Rough figures, taken from calculations and perturbed at random

Within approximate DFT-HSE06, a Sc–Ti defect pair (Sc<sub>Hf</sub>–Ti<sub>Hf</sub>) in hafnium oxide (Pca2<sub>1</sub>) is found to have a complex binding energy ((Sc<sub>Hf</sub>-Ti<sub>Hf</sub>)′ from Sc<sub>Hf</sub>′ + Ti<sub>Hf</sub><sup>×</sup>, > 0 is attractive) of 0.15 eV. Cl on C's site next to vanadium (V, which isn't a vacancy) on Si's site in 4H-SiC (P63mc) was studied in approximate DFT-HSE06, where its complex binding energy ((Cl<sub>C</sub>-vanadium<sub>Si</sub>)<sup>×</sup> from Cl<sub>C</sub><sup>•</sup> + vanadium<sub>Si</sub>′, > 0 is attractive) equals 1.64 eV. Ga on Zn's site next to Li on Zn's site in wurtzite ZnO (P63mc) was studied in approximate DFT-HSE06 (remark: a level of Li_Zn(0) may be missing; Li_Zn probably holds its hole too weakly here), where its complex binding energy (neutral defects, > 0 is attractive) equals 3.32 eV. Within approximate DFT-HSE06, a Mg–vacancy defect pair (Mg<sub>Ga</sub>–V<sub>P</sub>) in zincblende gallium phosphide (F-43m) (remark: v_P can rearrange into a lower defect) is found to have a complex binding energy ((Mg<sub>Ga</sub>-V<sub>P</sub>)<sup>••</sup> from Mg<sub>Ga</sub>′ + V<sub>P</sub><sup>•••</sup>, > 0 is attractive) of 1.43 eV.